- Al3Ga2P6O19F7 [C2/c, monoclinic], missing F atom (VF): ML-r2SCAN with HSE06 band edges (remark: further charges may be stable) transition level above valence band (+1/0) 5.00 eV
- Sc2Cd7Hg14Ge9Te12S21 [C2/c, monoclinic]: ML-r2SCAN+rVV10 shear modulus 13.4 GPa